Surrogate-model predictions

Compound & Theory & Remark & Result \\
\hline
Im-3m Nb(110) on I-42m Cu2CdSiTe4(001) & surrogate r2SCAN+rVV10 & this method failed a lab check: work of separation & interface separation energy 2.2 J/m² \\
Ca(111) on Mo2C(101) (ζ-Fe2N structure) & surrogate r2SCAN+rVV10 & this method has passed no lab check, and failed one on pairs that react & work of interfacial separation per unit area 2.4 J/m² \\
Fm-3m Cu(100) on Cmcm BaCu4S3(010) & surrogate r2SCAN+rVV10 & this method failed a lab check: work of separation & interface separation energy 1.3 J/m² \\
orthorhombic SrSn(010) grown on body-centered tetragonal In(110) & surrogate r2SCAN+rVV10 & - & interface separation energy 0.9 J/m² \\
bcc Nb(100) grown on bcc Mo(100) & surrogate r2SCAN+rVV10 & - & interface separation energy 5.3 J/m² \\
δ-Ni$_{2}$Si(100) grown on wurtzite-derived Zn$_{2}$PN$_{3}$(100) & surrogate r2SCAN+rVV10 & this method failed a lab check: work of separation & interface separation energy 2 J/m² \\
F-43m BeSe(110) on P2/c InNbO4(010) & surrogate r2SCAN+rVV10 & - & interface separation energy 1.2 J/m² \\
I4/mmm ZrH2(112) on Pm-3m TiRe(100) & surrogate r2SCAN+rVV10 & - & interface separation energy 3.8 J/m² \\
orthorhombic Ti$_{3}$B$_{4}$(001) grown on B2 HoRh(100) & surrogate r2SCAN+rVV10 & - & interface separation energy 4.2 J/m² \\
bcc W(100) grown on Td-WTe$_{2}$(001) & surrogate r2SCAN+rVV10 & - & interface separation energy 1.9 J/m² \\
rock salt-type NaCl(001) covered by Sn(100) & surrogate r2SCAN+rVV10 & this method failed a lab check: a work of adhesion's change between two substrates & work of interfacial separation per unit area 0.3 J/m² \\
Fm-3m ThSe(100) on P-62m SrP(10-10) & surrogate r2SCAN+rVV10 & this method failed a lab check: work of separation & interface separation energy 1 J/m² \\